Rough figures, taken from calculations and perturbed at random

| formula | symmetry | case | functional | remark | result |
|---|---|---|---|---|---|
| α-stannous oxide | - | defect pair of substitutional F on the O site and substitutional N on the O site | approximate DFT-HSE06 | - | Eb (positive means attraction) for neutral pair from neutral constituents 0.5 eV |
| hexagonal lanthanum(III) oxide | - | defect pair of substitutional F on the O site and substitutional Si on the La site | approximate DFT-HSE06 | a level of F_O(0) may be missing | Eb (positive means attraction) for neutral pair from neutral constituents 1.29 eV |
| monoclinic zirconium oxide | - | interstitial Cu diffusion, q = +1 | approximate DFT-r2SCAN | - | migration energy in the (1 0 0) plane 1.78 eV |
| zinc-blende boron monoarsenide | - | interstitial Ag diffusion, q = +1 | approximate DFT-r2SCAN | - | energy barrier for three-dimensional migration 1.13 eV |
| Si (elemental silicon) | - | defect pair of a substitutional Au atom and a substitutional S atom | approximate DFT-HSE06 | - | Eb (positive means attraction) for Au_Si′ + S_Si^{•} → (Au_Si–S_Si)^{×} 1.62 eV |
| MgO (magnesia) | - | defect pair of substitutional Al on the Mg site and a vacant Mg site | approximate DFT-HSE06 | - | Eb (positive means attraction) for Al_Mg^{•} + Va_Mg^{•} → (Al_Mg–Va_Mg)^{••} 0 eV |
| MoS2 | P63/mmc | Ta migration by the interstitial mechanism, bulk 2H, charge 0, unpaired electrons: 5 | approximate DFT-r2SCAN | In r2SCAN a form with the displaced host atom further from the guest, or the host further rearranged, lies up to 0.6 eV below the lowest compact form; If the spin changes on the way, to 1 unpaired electrons, the barrier in r2SCAN could be as low as 1.76 eV; If the spin changes on the way, to 3 unpaired electrons, the barrier in r2SCAN could be as low as 1.78 eV | migration energy in the (0 0 1) plane 2.64 eV |
| ZnSe (zinc(II) selenide) | - | defect pair of substitutional Cl on the Se site and a vacant Se site | approximate DFT-HSE06 | - | Eb (positive means attraction) for Cl_Se^{•} + Va_Se^{••} → (Cl_Se–Va_Se)^{•••} -0.65 eV |
| monoclinic hafnium dioxide | P21/c, #14 | defect pair of substitutional Ti on the Hf site and substitutional Zr on the Hf site | approximate DFT-HSE06 | - | Eb (positive means attraction) for Fermi energy at the conduction band edge 0.15 eV |
| Y3Al5O12 | Ia-3d | Cu migration by the interstitial mechanism, garnet, charge +1 | approximate DFT-HSE06 | - | energy barrier for three-dimensional migration 0.49 eV |
| 4H-carborundum | - | interstitial Br diffusion, q = -1 | approximate DFT-r2SCAN | - | migration energy in the (0 0 1) plane 0.9 eV |
| β-trisilicon tetranitride | - | interstitial Zr diffusion, q = +2, unpaired electrons: 2 | approximate DFT-r2SCAN | - | migration barrier height along [0 0 1] 0.52 eV |
| AlN (aluminium nitride) | - | defect pair of substitutional Be on the Al site and substitutional S on the N site | approximate DFT-HSE06 | - | Eb (positive means attraction) for Fermi energy at the valence band edge 0.5 eV |
| quartz (silicon dioxide) | P3221, #154 | defect pair of substitutional C on the O site and a Cu interstitial | approximate DFT-HSE06 | - | Eb (positive means attraction) for C_O′′ + Cu_i^{•} → (C_O–Cu_i)′ 3.47 eV |
| HfZrO4 (hafnium zirconate) | Pc, #7 | defect pair of substitutional Al on the Hf site and substitutional Al on the Hf site, ordered mixed crystal | approximate DFT-HSE06 | the host may rearrange around Al_Hf–Al_Hf(0) | (0/−2) CTL above the VBM 1.32 eV |
| CaF2 | Fm-3m | O on F's site next to a vacancy of F | approximate DFT-HSE06 | - | Eb (positive means attraction) for neutral pair from neutral constituents 4.03 eV |